{"compound": "Tl4TiO4", "space_group": "P-1", "system": "vanadium substituting for Ti", "method": "ML-r2SCAN with HSE06 band edges", "remark": "further charges may be stable", "(+1/0) CTL above the VBM [eV]": 1.81}
{"compound": "TiSe3", "space_group": "P21/m", "system": "P substituting for Se", "method": "ML-DD-RSH-CAM", "remark": "further charges may be stable", "(0/−1) CTL above the VBM [eV]": 0.21}
{"compound": "CeHf11O24", "space_group": "P4/m", "method": "ML-DFT-HSE06", "predicted band gap E_g [eV]": 3.47}
{"compound": "Hg0.125Zn0.875S0.25Te0.75–In0.75Ga0.25As0.25P0.75 heterointerface on a (001) InAs0.8125P0.1875 substrate", "method": "ML-HSE06 + spin-orbit coupling", "remark": "this method failed a lab check", "hole barrier from Hg0.125Zn0.875S0.25Te0.75 into In0.75Ga0.25As0.25P0.75 [eV]": 0.02}
{"compound": "Y2Zn2TaN5", "space_group": "R-3m", "method": "ML-DFT-r2SCAN", "heat of formation [eV per atom]": -1.11}
{"compound": "BeSnAsP", "space_group": "I212121", "system": "Ge substituting for As", "method": "ML-DFT-HSE06", "remark": "further charges may be stable", "(0/−1) CTL above the VBM [eV]": 0.28}
{"compound": "LiRbP2S6", "space_group": "Pmmn", "method": "ML-DFT-HSE06", "predicted band gap E_g [eV]": 3.17}
{"compound": "FeCo4Zn2", "space_group": "Cmmm", "system": "neutral Zn vacancy defect, Zn-rich regime", "method": "ML-DFT-r2SCAN", "ΔE_f [eV]": 1.63}